Pt₂ZrSe₄ (I4₁/a); ML-r2SCAN+rVV10; energy of formation: -0.8 eV per atom